monolayer Sb2Te3 supported on Mg(0001) | ML-r2SCAN+rVV10 with HSE06 band edges (remark: this method failed a lab check) | electron barrier height -0.42 eV
Fe7O8(OH)4 (Cm), (110) surface, from the bulk band edges | ML-HSE06 hybrid DFT | E_vac − E_VBM 6.15 eV
ordered Ba0.5Sr0.5YAlZrO6 (Cm) | ML-r2SCAN meta-GGA | formation enthalpy -3.57 eV per atom
LaCuAu2 (Cm), Au and La on each other's sites, charge: 0 | ML-r2SCAN meta-GGA | formation energy of a pair of neighbouring anti-site defects 2.36 eV
ordered Sr3SbAs0.5P0.5 (P2_1/c), Vac_Sb defect | ML-HSE06 hybrid DFT (remark: further charges may be stable) | ε(0/+1) − Ev 1.53 eV
rhodium containing dissolved iodine at 600 kelvin | ML-r2SCAN meta-GGA | grain boundary segregation free energy -1.32 eV
amorphous Ti78Co22 oxide | ML-r2SCAN with HSE06's shift (remark: a learned potential made the glass; this method failed a lab check) | estimated Eg (Tauc) 3.91 eV
Li4Y2Ti5Nb4O25 (Cmc21) | ML-r2SCAN meta-GGA (remark: without LO-TO splitting) | highest Γ-point phonon frequency 929 1/cm
ZrTi2Se3O3 (Cm), temperature: 300 | ML-r2SCAN meta-GGA | κL (avg., isotopically pure, 300 K, r2SCAN-BTE) 6.0 W/m-K
CoAl(110)/ZnTiO3(0001) (ilmenite structure) stack | ML-r2SCAN+rVV10 (remark: this method failed a lab check) | ideal work of separation 1.19 J m-2
K2CuVS4 (Fddd) | ML-r2SCAN+rVV10 | conduction-band effective mass 3.3 mₑ
Mg2Ta2TiMo2O15 (Cm), Mo on Ta's site, in the growth that favours it most | ML-r2SCAN with HSE06 band edges (remark: further charges may be stable) | formation energy with the Fermi level at midgap -0.52 eV
amorphous As41Ge13S26Se20 | ML-HSE06 hybrid DFT (remark: a learned potential made the glass) | estimated electronic gap not counting tail states 2.23 eV
Sr0.5Ca0.5SnO3/Sr0.5Ca0.5Sn0.75Ge0.25O3 on Ba0.5Pb0.5Sn0.5Ti0.5O3(001) | an ML model of a dielectric-dependent hybrid + spin-orbit coupling (remark: this method failed a lab check) | valence band offset ΔEv (positive if lower in Sr0.5Ca0.5Sn0.75Ge0.25O3) -0.17 eV
amorphous Hf0.96B0.04O1.98 | ML-r2SCAN+rVV10 (remark: a learned potential made the glass) | per-atom formation energy -3.69 eV per atom
Ca5Mg5Bi2P4 (Pmc21) | ML-r2SCAN+rVV10 | formation enthalpy -0.98 eV per atom
CaLiZnGe2 (103) surface (I-4m2) | ML-r2SCAN meta-GGA | r²SCAN adsorption energy of F -2.05 eV
Be on α-Ga2O3(11-20) | ML-r2SCAN meta-GGA | interface energy per unit area -4.66 J m-2
amorphous Ge35Se56Sn9 | ML-r2SCAN meta-GGA (remark: a learned potential made the glass) | static dielectric constant 20.1
B in Mo at 500 K | ML-r2SCAN meta-GGA | grain boundary segregation free energy -2.97 eV
BaWRe2Rh6 (Amm2) | ML-r2SCAN meta-GGA | resistivity ρ at 300 K 61 uOhm cm
Cr5CuS4 (P4/mmm) | ML-r2SCAN meta-GGA | bulk modulus K 84 GPa
Sn on amorphous ZrO2 with 2 O/nm² between them | ML-r2SCAN meta-GGA (remark: a learned potential made the glass) | work per unit area to separate the interface without relaxation 1.70 J m-2
U6Ta2Tl4MoO27 (C2), at 300 kelvin | ML-r2SCAN+U | lattice thermal conductivity κl in the absence of isotopic disorder 1.02 W/m-K